Estimates from a network trained on simulations for real and hypothetical materials (not simulated directly):

ML-r2SCAN and r2SCAN+rVV10 run on BiC2N3 (P-42_1c) finished: largest ωLO among the polar modes = 2298 cm-1
ML-r2SCAN run on SrCaCuSn (F-43m) finished: T_lum (film thickness 10 nm) = 28.9 %
ML-r2SCAN+rVV10 with HSE06 band edges run on Pm-3m ScAl3(110) on Fm-3m PbF2(111) (remark: this method failed a lab check) finished: hole Schottky barrier = 4.00 eV
ML-r2SCAN run on Mn3Zr2NbN6 (C2/m) finished: characteristic Debye temperature Θ = 591 K
ML-r2SCAN run on Sr5Rh (P4/mmm) finished: E_coh = 2.47 eV atom⁻¹
ML-r2SCAN+rVV10 run on SiB7.333C5.167N3.167 glass (ρ = 2.542 g/cm³) (remark: a learned potential made the glass) finished: bond length averaged over all bonds = 1.592 Å
ML-r2SCAN+U run on Sr3CoTcO6 (P2_13) finished: vibrational free energy at 600 K = -84 meV atom⁻¹
ML-r2SCAN run on BaMg2Ag2 (I4/mmm) finished: Young's modulus = 37.8 GPa